Estimated by a model fitted to DFT

According to ML-predicted r2SCAN+rVV10, Ca3SiO (110) [Pnma] with an AgScSe2 (10-10) [P-3m1] overlayer has a separation work of 1.31 J/m².